Estimated by a model fitted to DFT

1. ZrO2 (P42/nmc), In migration by the interstitial mechanism, tetragonal, charge +1: ML-predicted r2SCAN migration barrier 1.57 eV